formula	symmetry	method	shear modulus [GPa]
orthorhombic Pt2GeSe	Cmcm	ML-r2SCAN+rVV10	35.4